{"formula": "monolayer phosphorene/Cd(101̄0)", "xc": "ML-r²SCAN+rVV10 with HSE06 band edges", "remark": "this method failed a lab check", "n-SBH [eV]": 0.3}
{"formula": "monolayer Sb₂Te₃/Ti₃C₂Cl₂", "xc": "ML-r²SCAN+rVV10 with HSE06 band edges", "remark": "this method failed a lab check", "n-SBH [eV]": 0.2}